Properties predicted by machine learning for known or invented materials (not calculations)

Formula, Space group, Method, Formation energy from the elements [eV/atom]
Sr2LaZn2Ga2, P21/c, ML-r2SCAN, -0.42